Surrogate-model predictions

At the estimated r2SCAN+rVV10 level, the InGaSb2 (100) [zincblende (110)]/ZnGeAs2 (110) interface shows a work of separation of 0.81 J/m². According to estimated r2SCAN+rVV10, the CoGe (100)/V3Si (100) interface has a work of separation of 3.95 J/m². According to estimated r2SCAN+rVV10, the V3Sb (100)/NaI (100) interface (remark: this method failed a lab check: work of separation) has a work of separation of 0.47 J/m². According to estimated r2SCAN+rVV10, the In (110)/Ag (100) interface has a work of separation of 1.63 J/m². According to estimated r2SCAN+rVV10, LiF (110) covered by CuPd (110) (remark: this method failed a lab check: a work of adhesion's change between two substrates) has a work of separation of 0.67 J/m². According to estimated r2SCAN+rVV10, the Cu (111)/Th (100) interface has a work of separation of 2.87 J/m². According to estimated r2SCAN+rVV10, the Ag2O3 (010)/Ba3Nb2O8 (0001) interface has a work of separation of 1.23 J/m². According to estimated r2SCAN+rVV10, the Hf2Si (101)/CuTe (001) interface has a work of separation of 1.51 J/m². According to estimated r2SCAN+rVV10, the TaO2 (101)/ferroelectric orthorhombic ZrO2 (210) interface (remark: this method failed a lab check: work of separation) has a work of separation of 2.53 J/m². According to estimated r2SCAN+rVV10, the V3Si (100)/Rh (111) interface has a work of separation of 5.65 J/m². According to estimated r2SCAN+rVV10, P42/mnm TaO2(101) on R-3m As(0001) has a work of separation of 0.69 J/m². According to estimated r2SCAN+rVV10, the MoB (001)/TaC (100) interface has a work of separation of 4.16 J/m².